At the ML-r²SCAN level, a neutral O vacancy in rhombohedral B4InNaO12Sn2 (space group R-3, rhombohedral) (O-rich conditions) shows a defect formation energy of 5.20 eV.